# A fitted model's guesses

Compound, Symmetry, Functional, Valence spin splitting coefficient α [eV Å]
K4CeTe4, "C2/m, #12", ML-r2SCAN + SOC, 0.0000
Rb3MnAl2C6O18, "P-1, #2", ML-r2SCAN + SOC, 0.0000
P19H16N2O2, "P-1, #2", ML-r2SCAN + SOC, 0.0000
YB2S6, Cmce, ML-r2SCAN + SOC, 0.0000